Learned estimates of DFT results for real and hypothetical materials (not calculations):

Ba3RuO5 (P4/nmm) | ML-r²SCAN+U | cell volume per atom: 17.3 Å³/atom
Rb2TiAlIn2PSe9 (Fddd, orthorhombic) | ML-r²SCAN + SOC | spin-splitting parameter α of the valence band: 0.0000 eV Å
Mg2Ta7AlV7 (P2/m, monoclinic) | ML-DFT (r2SCAN) | optical reflectivity R at 650 nm: 57.7 %
BaSrIn2 (Cmcm, orthorhombic) | ML-DFT (r2SCAN) | real part of the dielectric function at 633 nm: -1.7
cubic double perovskite Rb2KBiF6 | ML-r²SCAN + SOC | hole-band spin splitting: 0.00 meV
Sr2NiZn2As2O2 (I4/mmm) | ML-DFT (r2SCAN) | elastic stiffness constant C33: 97 GPa
InBi11O17 (P63/mmc, hexagonal), (0001)-oriented surface | ML-DFT (r2SCAN) | estimated band gap energy at the crystal face: 1.80 eV
Sc2GaNi3 (P-3m1, trigonal) | ML-DFT (r2SCAN) | root-mean-square Fermi velocity: 4.04 ×10⁵ m/s